Compound; Symmetry; System; Functional; Remark; Result
NaSb₀.₅Nb₀.₅O₃/Sr₀.₅Pb₀.₅Zr₀.₅Ge₀.₅O₃, pseudomorphic on SrZrO₃(001); -; -; an ML model of a dielectric-dependent hybrid + spin-orbit coupling; this method failed a lab check; valence band offset ΔE_v (positive if lower in the second layer) -0.79 eV
amorphous tin-silicon-selenium (19 at.% Sn, 52 at.% Si and 29 at.% Se); -; -; ML-r²SCAN+rVV10; a learned potential made the glass; formation energy -0.08 eV/atom
Au₃NbTe₄; P-43m; F incorporated on the Te sublattice (FTe); ML-DFT-HSE06; further charges may be stable; transition level ε(0/+) measured from the VBM 0.90 eV
Ba₄Nb₂WO₁₂; P31m; (10-10) facet, from the bulk band edges; ML-DFT-HSE06; -; VBM depth below vacuum 6.16 eV
NaCa₃IrO₆; R-3c; migration of the Na interstitial, ion charge: 2, path: the easiest; ML-HSE06 on a learned potential's paths; -; migration barrier E_m 0.24 eV
Fd-3m Ti2C(100) on Pm-3m TmTl(110); -; -; ML-r²SCAN+rVV10; this method failed a lab check; work per unit area to separate the interface into two free surfaces 2.33 J/m²
1L ZrSe₃ in contact with In(101); -; -; ML-r²SCAN+rVV10 with HSE06 band edges; this method failed a lab check; electron Schottky barrier 0.36 eV
La₅Sn₁₃; Immm; neutral Sn vacancy defect (VSn), Sn-rich regime; ML-DFT-r2SCAN; -; formation energy E_f 0.53 eV
Mn₂SbPtAlSi; P2₁/m; (012) facet; ML-DFT-r2SCAN; -; surface energy 0.93 J/m²
amorphous Si71B29 oxynitride with 5% N; -; -; ML-r²SCAN+rVV10; a learned potential made the glass; dens. 2.13 g/cm3
Zr₂PSb₂; R-3m; -; ML-r²SCAN, from the Fermi surface; -; average plasma frequency 4.07 eV
Li₄RuO₅; C2/c; -; ML-DFT-r2SCAN; -; shear elastic modulus 58 GPa
Hf2N2S; P-3m1; Nb on Hf's site; ML-DFT-HSE06; further charges may be stable; transition level ε(-/0) measured from the VBM 1.89 eV
La2BRuO8; P-1; -; ML-DFT-r2SCAN; -; m_e* 6.4 mₑ
SrMg₂NiMo₆S₈; P-6m2; -; ML-DFT-r2SCAN; -; estimated bandgap energy 0.03 eV
triclinic silver dimolybdate; -; Nb incorporated on the Mo sublattice (NbMo); ML-r²SCAN with HSE06 band edges; further charges may be stable; transition level ε(-/0) measured from the VBM 0.75 eV
amorphous In/Zr/Si-doped SnO₂ (9 cation % In, 8 cation % Zr and 6 cation % Si); -; -; ML-DFT-r2SCAN; a learned potential made the glass; static dielectric constant 14.7
AlSb/InAs0.25P0.75 on GaSb(001); -; -; ML-HSE06 + spin-orbit coupling; this method failed a lab check; conduction band offset ΔE_c (positive if lower in the first layer) -1.08 eV
amorphous Zr75Te14Ga11 oxide; -; -; ML-DFT-r2SCAN; a learned potential made the glass; static dielectric constant 21.1
Si-terminated W5Si3-type W₅Si₃(110) covered by Ag(001); -; -; ML-r²SCAN+rVV10; this method failed a lab check; reversible work per unit area to separate the interface into two free surfaces 2.04 J/m²
CoPN₂; R-3; P vacancy defect (VP), under the most favorable growth conditions for the defect; ML-r²SCAN with HSE06 band edges; further charges may be stable; defect formation enthalpy with the Fermi energy at midgap 4.30 eV
Sr₈CuIn₂; C2/m; -; ML-DFT-r2SCAN; -; direction-averaged coefficient of linear thermal expansion (CLTE) at 300 K 18.6 ×10⁻⁶ K⁻¹
Sc₃RuC₄/Si(111), with As segregated at the interface; -; -; ML-r²SCAN with HSE06 band edges; this method failed a lab check; electron Schottky barrier 0.31 eV
amorphous Al53Si47 oxynitride with 24% N; -; -; ML-DFT-HSE06; a learned potential made the glass; estimated bandgap energy with band tails included 4.51 eV
Y₃Ga₈Ni₄Pd₃Pt₃; I-4; -; ML-r²SCAN, from the Fermi surface; -; average plasma frequency 3.29 eV
CaIn/a-HfO₂ stack; -; -; ML-DFT-r2SCAN; a learned potential made the glass; work per unit area to separate the interface without relaxation 2.50 J/m²
LaSc₀.₂₅Ga₀.₇₅O₃/Na₀.₅K₀.₅TaO₃, pseudomorphic on BiScO₃(001); -; -; an ML model of a dielectric-dependent hybrid + spin-orbit coupling; this method failed a lab check; conduction band offset ΔE_c (positive if lower in the first layer) -2.51 eV
SmAuPb; P63mc; (10-10) surface; ML-DFT-r2SCAN; -; workfunction 3.58 eV
amorphous ScYO3 on Ge; -; -; ML-r²SCAN with hybrid band edges; "a learned potential made the glass; this method failed a lab check"; conduction band offset (CBO, barrier for electrons) 2.66 eV
amorphous tungsten-calcium-nickel-boron (47 at.% W, 25 at.% Ca, 14 at.% Ni and 14 at.% B); -; -; ML-DFT-r2SCAN; a learned potential made the glass; formation energy 0.30 eV/atom
Si₂Te₄Pd₂₇Ru; P6₃/mmc; -; ML-DFT-r2SCAN; -; E_f -0.21 eV/atom
PS; C2; -; ML-r²SCAN and r²SCAN+rVV10; -; static ε_r 5.83